Estimated by a model fitted to DFT

ML-r²SCAN+rVV10 predicts that F-43m GaAs(110) on Pnma NdRhO3(001) has a work of separation per unit area of 1.7 J/m^2.